Values estimated by a neural network for known or invented materials

[ML-DFT (r2SCAN)] BaHfZr3Al3Pt4 in P3m1: ω_p = 2.44 eV